compound  symmetry  case  theory  work function Φ [eV]
CrCo  Pm-3m  (211) surface  ML-r²SCAN  4.17
Re₃Sb₅  Cmcm, No. 63  (310) surface  ML-r²SCAN  4.60
MgNbZn₂  P4/mmm, No. 123  (101) surface  ML-r²SCAN  3.93
YScZr₂O₄  R3̄m, No. 166  (011̄8) surface  ML-r²SCAN  2.60
Mg₄PtGe₄  P2₁/c, No. 14  (100) surface  ML-r²SCAN  3.98
MgAl₂Ru₃  P3̄m1, No. 164  (101̄2) surface  ML-r²SCAN  4.52
ScTi₂N₃  P3̄m1, No. 164  (0001) surface  ML-r²SCAN  3.67
MoRuGa  Pnma  (001) surface  ML-r²SCAN  4.49